ML estimates for known or invented materials (not simulated directly)

With ML-r²SCAN, we obtain for Al₁₉Cr₅FeIr₆Rh₆ (space group P4̄m2, no. 115) a predicted band gap of 0.0 eV.
Calculations on amorphous W43La40Si17 oxide with ML-r²SCAN (remark: a learned potential made the glass) yield a static dielectric constant of 13.
With ML-r²SCAN, we obtain for Ba₃GeHf₂O₉ (space group P3̄m1, no. 164) (at 300 K) an isotopically pure lattice thermal conductivity of 7 W/(m K).
Calculations on Ge₂OS (space group Pmc2₁, no. 26) (at 300 K) with ML-r2SCAN+rVV10 yield an isotopically pure lattice thermal conductivity of 7 W/(m K).
With ML-r2SCAN+rVV10, we obtain for a (010)-oriented surface of C₂₄H₁₈CuN₈O₂ (space group P1̄, no. 2) (from the bulk band edges) an ionization potential of 5.4 eV.
With ML-r²SCAN, we obtain for a (0001)-oriented surface of AsCoO₆Rh (space group P3̄1c, no. 163) a surface energy of 0.7 J/m2.
With ML-r²SCAN, we obtain for Al₄C₄Zr (space group I4/mmm, no. 139) (at 300 K) an isotopically pure lattice thermal conductivity of 19 W/(m K).
With ML-r2SCAN+rVV10 with HSE06 band edges, we obtain for a Cd-on-S antisite (Cd(S)) in ordered Mg₀.₄Cd₀.₆S (space group I4̄m2, no. 119) (in the growth that favours it most) (remark: further charges may be stable) a formation energy with Fermi level in mid gap of 1.9 eV.
Calculations on Mn6Al4Ga5Co2Au12 (space group Cmcm) with ML-r²SCAN yield a shear modulus of 35 GPa.
With ML-r2SCAN+rVV10, we obtain for glassy 41.4SnO₂–40.2CaO–18.3Al₂O₃ (mol%) (remark: a learned potential made the glass) a formation energy of -2.6 eV/atom.
Calculations on the HfZn₂/Si(100) interface, with interfacial B with ML-r2SCAN with HSE06 band edges (remark: this method failed a lab check) yield an electron barrier of 0.3 eV.
With ML-r²SCAN, we obtain for Al₃In₃Rh₂Y₂Zr₂ (space group P3m1, no. 156) a plasma frequency of 2.2 eV.
With ML-r2SCAN+rVV10, we obtain for the ML MoSe₂/Nb₂CS₂ interface a unrelaxed work of separation of 0.4 J/m².
With ML-r²SCAN, we obtain for crystalline WZrC2 on amorphous HfO2 (remark: a learned potential made the glass; this method failed a lab check) an effective work function of 4.0 eV.
With ML-r2SCAN+rVV10, we obtain for amorphous Ge27As23Te31In19 (remark: a learned potential made the glass) a formation energy of 0.0 eV/atom.
Calculations on the ML ZrSe₃/Cu(110) interface with ML-r2SCAN+rVV10 with HSE06 band edges (remark: this method failed a lab check) yield an electron barrier of 0.3 eV.
With ML-r²SCAN, we obtain for Mg3Al8Si3P14 (space group Pm) a predicted band gap of 1.8 eV.
Calculations on RbBa4(AsO4)3 (space group P63) with ML-r2SCAN0 (remark: without LO-TO splitting) yield a highest zone-center phonon of 895 cm-1.
Calculations on Ca₁₂Ce₆N₂₀Np₂Si (space group Pc, no. 7) with ML-r²SCAN yield an electronic permittivity by r2SCAN of 8.0.
Calculations on ZnSi2SO4 (space group P-1) with ML-r²SCAN yield a predicted band gap of 4.1 eV.
Calculations on amorphous Sb59Ta41 oxynitride with 39% N with ML-r²SCAN (remark: a learned potential made the glass) yield a predicted gap with tail states of 2.2 eV.
Calculations on crystalline TaYN₂ on top of amorphous ZrO₂, with 4.5 O/nm² at the interface with ML-r²SCAN (remark: a learned potential made the glass) yield a unrelaxed work of separation of 4.8 J/m².
Calculations on C4H7ClN2Na2O4S (space group Imma) with ML-r2SCAN+rVV10 yield a shear modulus of 12 GPa.
Calculations on interstitial Mn (Mnᵢ) in MnO₄Pt (space group Fdd2, no. 43) with ML-r2SCAN with HSE06 band edges (remark: further charges may be stable) yield a transition level above valence band (+1/0) of 1.6 eV.